Machine-learning estimates, not calculations

Compound & Method & Remark & Ideal work of separation [J m-2] \\
\hline
Cmcm ZrSi2(010) on P63/mmc Tm(0001) & ML-estimated r2SCAN+rVV10 & - & 3.7 \\
P63/mmc ScAl3C3(0001) on P63/mmc BN(0001) & ML-estimated r2SCAN+rVV10 & - & 0.6 \\
Pnma Nb2C(100) on P42/mmc PtS(112) & ML-estimated r2SCAN+rVV10 & this method failed a lab check: work of separation & 3.5 \\
Nb$_5$N$_6$ (0001) (P6$_3$/mcm)/BaMg$_2$As$_2$ (0001) (P$\bar{3}$m1) interface & ML-estimated r2SCAN+rVV10 & this method failed a lab check: work of separation & 2.2 \\
indium (101) (I4/mmm)/hafnium digermanide (021) (Cmcm) interface & ML-estimated r2SCAN+rVV10 & - & 1.2 \\
magnesium titanate (10$\bar{1}$4) covered by rhenium (0001) & ML-estimated r2SCAN+rVV10 & this method failed a lab check: a work of adhesion's change between two substrates & 1.4 \\
niobium (100) (Im$\bar{3}$m)/magnesium ditelluride (100) (Pa$\bar{3}$) interface & ML-estimated r2SCAN+rVV10 & this method failed a lab check: work of separation & 2.7 \\
Pt$_3$Ge$_2$ (100) (Pnma)/ditantalum silicide (211) (I4/mcm) interface & ML-estimated r2SCAN+rVV10 & - & 4.1 \\